According to ML-r²SCAN+rVV10, InBrCl2 [P-1] has an isotopically pure average lattice thermal conductivity at 300 K (r2SCAN, BTE) of 1.62 W/m·K. According to ML-DFT-r2SCAN, the AgAu/HfSiO4 interface, interfacial oxygen 4.5 nm⁻² (remark: a learned potential made the glass; this method failed a lab check) has an effective work function of 6.02 eV. At the ML-RPBE level, the (100) surface of YThGeSi3 [Imm2] shows an adsorption energy of atomic hydrogen at the GGA-RPBE level of -0.18 eV. At the ML-DFT-r2SCAN level, LaTaCuSi [Pmmm] shows an elastic shear modulus of 46.7 GPa. At the ML-r²SCAN+rVV10 level, Ru(0001)/N-terminated Ta2N(−12−11) (remark: this method failed a lab check) shows a work of separation W_sep of 4.18 J/m². At the ML-DFT-r2SCAN level, TaB12 [Fm-3m] shows a mean linear CTE at 300 K of 5.1 ppm/°C. According to ML-r²SCAN+rVV10, NH4In4IBr4 [Cm] has an incompressibility of 16.8 GPa. According to ML-DFT-r2SCAN, Mg2Ge3Pb3O14 [Immm] has a high-frequency dielectric constant ε∞ (r2SCAN) of 4.84. At the ML-DFT-r2SCAN level, Pt2CuGaMn2Ti2 [P4/mmm] shows an elastic shear modulus of 54 GPa. According to an ML model of a calculation of effective masses (r²SCAN on HSE06's structure, without spin-orbit coupling), ZnBaAsPO7 [C2/m] has a mean hole effective mass mh* of 2.91 m_0. According to ML-r²SCAN+rVV10, the (0 0 1) surface of Ti6Ge5 [Ibam] has a vacuum work function of 3.60 eV. At the ML-r²SCAN with HSE06 band edges level, a S vacancy in Zn3SeS2 [Cc] (growth conditions most conducive to defect formation) (remark: further charges may be stable) shows an energy of defect formation with the Fermi level at the gap centre of 2.07 eV.